Surrogate-model predictions

{"compound": "hexagonal VP(10-10)/rhombohedral InGaZnO4(11-20) interface", "method": "ML-estimated r2SCAN+rVV10", "remark": "this method failed a lab check: work of separation", "interfacial work of separation [J/m²]": 1.26}
{"compound": "L12 CuAu3(100)/hexagonal InGaO3(11-20) interface", "method": "ML-estimated r2SCAN+rVV10", "remark": "this method failed a lab check: work of separation", "interfacial work of separation [J/m²]": 1.47}
{"compound": "tetragonal TaO2(101)/α-W(110) interface", "method": "ML-estimated r2SCAN+rVV10", "interfacial work of separation [J/m²]": 3.67}
{"compound": "CsCl-type SmRh(100)/tetragonal Co2B(101) interface", "method": "ML-estimated r2SCAN+rVV10", "interfacial work of separation [J/m²]": 4.1}
{"compound": "cubic SrPd2(110)/cubic C(110) interface", "method": "ML-estimated r2SCAN+rVV10", "remark": "this method failed a lab check: work of separation", "interfacial work of separation [J/m²]": 2.92}
{"compound": "I4/mcm V5Si3(101) on I4/mcm AgAuF4(101)", "method": "ML-estimated r2SCAN+rVV10", "remark": "this method failed a lab check: work of separation", "interfacial work of separation [J/m²]": 3.54}
{"compound": "rhombohedral GeTe(11-20)/B1 KI(100) interface", "method": "ML-estimated r2SCAN+rVV10", "interfacial work of separation [J/m²]": 0.24}
{"compound": "tetragonal TiGa3(112)/perovskite Ti3AlN(100) interface", "method": "ML-estimated r2SCAN+rVV10", "interfacial work of separation [J/m²]": 2.76}
{"compound": "Cmcm ScGe2(010) on R3m MoS2(0001)", "method": "ML-estimated r2SCAN+rVV10", "remark": "this method failed a lab check: work of separation", "interfacial work of separation [J/m²]": 1.2}
{"compound": "tetragonal W5Si3(110)/hexagonal BN(0001) interface", "method": "ML-estimated r2SCAN+rVV10", "remark": "this method failed a lab check: work of separation", "interfacial work of separation [J/m²]": 0.46}
{"compound": "C49 ZrSi2(001)/antifluorite Rh2P(110) interface", "method": "ML-estimated r2SCAN+rVV10", "interfacial work of separation [J/m²]": 3.46}
{"compound": "rutile IrO2(100)/β-BeO2H2(001) interface", "method": "ML-estimated r2SCAN+rVV10", "remark": "this method failed a lab check: work of separation", "interfacial work of separation [J/m²]": 2.1}